Estimates, from a fitted model

For each compound: ML-estimated elastic constant C44 [GPa]; ML-estimated Debye temperature [K]
VTiTa = 39, 240
Pd$_3$In = 77, 270
YCsF$_4$ (I4$_1$/a, #88) = 16, 250
Nb$_2$Sr$_3$Cl$_{16}$ = 11, 200
SnK$_3$F$_7$ = 13, 270
Sn$_2$Ho$_5$Cs$_3$O$_{13}$ = 44, 340
mercury monohydride (HgH) = 9, 110
Yb4Ag2O7 = 36, 300
Sr7NiO8 = 54, 420
Er$_3$RbCl$_{10}$ = 10, 190
bromine monochloride (BrCl) = 4.5, 130
NiYb$_2$O$_6$ = 64, 380
V$_{2.25}$Pd$_{0.75}$Fe = 90, 400
FeAlIn = 59, 340
Na$_7$CaH$_{17}$Ru$_2$ = 19, 410
Rh$_3$Pd = 150, 440